Zn0.3125Cd0.6875Se/GaAs0.25Sb0.75 on In0.625Al0.375As(001) was studied in ML-HSE06 + SOC (remark: this method failed a lab check), where its valence band discontinuity ΔEv (positive if higher in Zn0.3125Cd0.6875Se) equals -1.4 eV. The point defect La_i in rhombohedral La3TbO6 [R-3, rhombohedral] was studied in ML-r2SCAN with HSE06 band edges (remark: further charges may be stable; 4f levels left out), where its E(+1/0) - E_VBM equals 4.8 eV. Within ML-r2SCAN with HSE06 band edges, the point defect Zn_i in trigonal BaZnO2 [P3m1, trigonal] (in the growth that favours it most) (remark: further charges may be stable) is found to have a formation energy with the Fermi level at midgap of 0.9 eV. orthorhombic HfTiTc [Imma, orthorhombic] was studied in ML-r2SCAN, where its plasma energy ħω_p equals 3.9 eV.